Crystal	Space group	Functional	Remark	Result
Pt3PdRu2	P4/mmm	ML-DFT-r2SCAN	-	ωp 6.33 eV
trititanium aluminide (0001) on a strontium oxide (100) substrate	-	ML-r2SCAN+rVV10	this method failed a lab check	ideal work of separation (W_sep) 1.28 J/m2
a-SiTaMgSrOx (Si:Ta:Mg:Sr = 41:26:25:8)	-	an ML model of a learned potential	-	density 4.30 g/cm³
GaV4Al7Nb	P-3m1	ML-DFT-r2SCAN	-	G-modulus 87 GPa
single-layer platinum diselenide in contact with zirconium silicon telluride	-	ML-r2SCAN+rVV10	-	Wad (unrelaxed) 0.27 J/m2
crystalline Sc3MoN4 on amorphous zirconia, interfacial oxygen 2 nm⁻²	-	ML-DFT-r2SCAN	a learned potential made the glass; this method failed a lab check	effective workfunction Φ_eff 4.13 eV
a-Hf-Si-Zr-Ba-O-N (cation ratio Hf:Si:Zr:Ba = 33:31:25:11, N/(N+O) = 0.29)	-	ML-r2SCAN with HSE06's shift	a learned potential made the glass; this method failed a lab check	predicted Tauc optical gap 3.84 eV
amorphous Er0.5Ga0.5O0.91N0.39 on 4H-SiC	-	ML-r2SCAN with hybrid band edges	a learned potential made the glass; this method failed a lab check; 4f levels left out	conduction-band offset ΔEc (barrier for electrons) -0.52 eV